A fitted model's guesses (not simulated directly)

compound  space group  method  predicted energy band gap [eV]
C₉H₉N₃O₂  P1̄  ML-DD-r2SCANH with spin-orbit coupling  4.62
CaSrH₂I₂  Cc  ML-HSE06  4.37
NaAc3Rh2O9  P321  ML-HSE06  1.06
AcK₃Si₂O₇  R3̄m  ML-HSE06  5.28
Ti₂AlN₃  P3̄m1  ML-HSE06  0.00
CrMn₄Li₂Se₈  P1̄  ML-HSE06  0.00
CuBe2GaTe4  I-4  ML-HSE06+D3  1.66
Al3Ga2Cu5Se6S4  P21/m  ML-DD-RSH-CAM with spin-orbit coupling  2.37